Learned estimates of DFT results for possibly hypothetical materials

Within ML-r2SCAN+rVV10 with HSE06 band edges, NiTe2(0001) (P-3m1)/ZnSnP2(110) (I-42d) (remark: this method failed a lab check) is found to have a barrier height ΦBn of 0.94 eV.